Approximate values: calculated results with some random noise added.

Method: approximate HSE06 hybrid DFT; property: E$_{rel}$ (Al site, AlN atomic layer 2, main interface site = 0); structure: cadmium substituted for aluminum or gallium at the interface between AlN and the GaN(0001) substrate (2.85×10¹⁴/cm²); value: 0.09 eV.
Approximate r2SCAN meta-GGA predicts the segregation energy per point defect for a (10-11) grain boundary in Ru with O at interstitial sites 2 and 3 to be about -2.19 eV.
According to approximate HSE06 hybrid DFT, the binding energy (neutral defects, positive if bound) for C on B's site next to O on N's site in BN (F-43m) equals 2.5 eV.
Entry for interstitial S ($\mathrm{S_{i}}$) diffusion in θ-aluminum(III) oxide (neutral): approximate r2SCAN meta-GGA three-dimensional diffusion barrier (upper limit) = 2.83 eV.
The value we adopt for the approximate HSE06 + spin-orbit coupling conduction band discontinuity ΔE$_{c}$ (positive if higher in In$_{0.625}$Ga$_{0.375}$As) of In0.75Al0.0625Ga0.1875As/In0.625Ga0.375As on InP(001) is about -0.03 eV.
Density functional theory with approximate r2SCAN meta-GGA puts the E$_{mig}$ for 3D diffusion for interstitial P ($\mathrm{P_{i}}$) diffusion in wurtzite aluminium nitride (-1 charge state) at 1.28 eV.
We report the approximate r2SCAN (VASP, relaxed) bulk-to-site segregation energy for As replacing Ge at site 1 of an amorphous Ti$_{0.50}$(Si,Ge)0.50 film in contact with Si$_{0.5}$Ge$_{0.5}$ (sample 16, coordination: 3 Ti, 1 Ge, 1 Si) as about -1.3 eV.
The entry for a substitutional Zr impurity at the Hf site paired with a substitutional Sr impurity at the Hf site in baddeleyite-type hafnium(IV) oxide records the approximate HSE06 hybrid DFT (−2/−1) defect level above the top of the valence band as 0.78 eV.
Turning to $\mathrm{V_{Cu}}$-mediated $\mathrm{Pt_{Cu}}$ diffusion in fcc copper, the approximate r2SCAN meta-GGA E$_{mig}$ for 3D diffusion amounts to 0.71 eV.
The approximate r2SCAN (VASP, relaxed) functional places the bulk-to-site segregation energy for the a-Ti$_{0.50}$(Si,Ge)0.50/Si$_{0.5}$Ge$_{0.5}$ interface (wide sample 4) with one Si atom on the amorphous side (site 18, surrounded by 7 Ti and 2 Ge) replaced by S at about -2.83 eV.
